Fm-3m Ni(111)/P3<sub>1</sub>21 GaPO<sub>4</sub>(0001) / ML-r²SCAN+rVV10 (remark: this method failed a lab check) / work per unit area to separate the interface into two free surfaces: 1.8 J/m2
Im-3m Nb(110) on Pa-3 SrN2O6(110) / ML-r²SCAN+rVV10 (remark: this method failed a lab check) / work per unit area to separate the interface into two free surfaces: 4.9 J/m2
P21/c HfO2(111) on I4/mmm Ba3In2O6(001) / ML-r²SCAN+rVV10 (remark: this method failed a lab check) / work per unit area to separate the interface into two free surfaces: 1.2 J/m2
P-31c Ti6O(0001) on P4mm BaTiO3(100) / ML-r²SCAN+rVV10 (remark: this method failed a lab check) / work per unit area to separate the interface into two free surfaces: 3.4 J/m2
P-62m NaO(10-10)/Fm-3m Co<sub>2</sub>FeAl(111) / ML-r²SCAN+rVV10 (remark: this method failed a lab check) / work per unit area to separate the interface into two free surfaces: 3.3 J/m2
P6<sub>3</sub>mc CdSe(10-10)/Pmc2<sub>1</sub> InGaN<sub>2</sub>(100) [wurtzite (11-20)] / ML-r²SCAN+rVV10 (remark: this method failed a lab check) / work per unit area to separate the interface into two free surfaces: 0.9 J/m2
Fm-3m ThO2(110) on P21/c Ba3P14(011) / ML-r²SCAN+rVV10 (remark: this method failed a lab check) / work per unit area to separate the interface into two free surfaces: 0.5 J/m2
F-43m NbRuSb(110)/Fm-3m Cu(111), fit 2 / ML-r²SCAN+rVV10 (remark: this method failed a lab check) / work per unit area to separate the interface into two free surfaces: 3.0 J/m2